Approximate values from a learned model for real and hypothetical materials (not first-principles results)

- (110)-oriented body-centered cubic Mg surface: ML-RPBE RPBE ΔE_ads(*H) -0.05 eV
- Sc3Co2Zn [P4/mmm, #123]: ML-r2SCAN elastic shear modulus 60 GPa
- Ba3In2O6 [I4/mmm, #139], carbon substitutional on oxygen, optimal growth conditions for forming the defect: ML-r2SCAN with HSE06 band edges (remark: further charges may be stable) defect formation enthalpy with the Fermi energy at midgap 3.15 eV
- Ge with an amorphous Ti0.7Ge0.3O2 overlayer: ML-r2SCAN with hybrid band edges (remark: a learned potential made the glass; this method failed a lab check) electron barrier height 1.45 eV
- Ir3Ga2Se2 [R-3m]: ML-r2SCAN+rVV10 elastic shear modulus 57 GPa
- YTeSe [Pnma, #62], neutral yttrium-site vacancy, Y-rich: ML-r2SCAN E_f 5.81 eV
- amorphous Ti68Si32 oxide: ML-r2SCAN (remark: a learned potential made the glass) ΔEf -2.90 eV/atom
- CaMgSn2S4 [R3m]: ML-r2SCAN+rVV10 elastic shear modulus 31.3 GPa
- amorphous 79.6HfO2-15.7TeO2-4.7B2O3 (mol%): ML-r2SCAN+rVV10 (remark: a learned potential made the glass) mass density ρm 8.19 g/cm³
- Zr3Nb20Zn9Cu4 [P63/mcm, #193]: ML-HSE06 predicted electronic band gap 0.00 eV
- gallium in tungsten at 600 K: ML-r2SCAN grain-boundary segregation free energy ΔG_seg -1.00 eV
- Ba2Bi2O2S3 [C2/m, #12]: ML-r2SCAN+rVV10 ΔHf -1.78 eV/atom